Compound & Symmetry & Theory & Daylight through a 10 nm film [%] \\
\hline
Au2Sr6P & Pnnm & ML-r2SCAN & 57.8 \\
Zn4YCa2Si4 & Immm & ML-r2SCAN & 27.8 \\
Nb2MgNi2 & P4/mbm & ML-r2SCAN & 16.8 \\
MgRuZn5 & P4/mmm & ML-r2SCAN & 23.3 \\
LuZnGe & I4/mmm & ML-r2SCAN & 23.2 \\
Tc4MgCa3 & R-3m & ML-r2SCAN & 25.6 \\
CuAu3B & Immm & ML-r2SCAN & 32.3 \\
SnZn3Ni4 & I4/mmm & ML-r2SCAN & 42.1 \\